Estimates, from a fitted model

Columns: ML-estimated Debye temperature Θ_D [K]; ML-estimated average atomic volume [Å³]
Zr$_{2}$Nb$_{2}$N$_{3}$ 530 12.58
BaCo$_{1.96}$Mn$_{0.04}$As$_{2}$ 300 19.72
Tl$_{3}$Ho$_{3}$Na$_{6}$Sb$_{2}$S$_{14}$ 230 24.2
LuLaS$_{3}$ 270 23.5
Ni$_{0.66}$Pd$_{0.34}$ 370 12.34
CuP$_{5}$HO$_{14}$ 410 11.90
Fe$_{2}$Ga$_{9}$ 360 16.47
LaAg0.194Cu0.776Sb2 (P4/nmm) 240 25.2
GdTbC 240 22.6
RuLu$_{6}$Ba$_{2}$O$_{13}$ 370 13.84
PdBeGa 370 12.76
Ir$_{0.9}$Sb$_{0.7728}$Bi$_{0.0672}$Se 290 19.71
BiSOs 310 19.42
SnCo$_{4}$Sm$_{4}$ 230 21.5
Cr$_{4}$Al$_{2}$K$_{4}$O$_{17}$ 350 15.55
Hg$_{0.885}$Pd$_{0.115}$ 92 21.7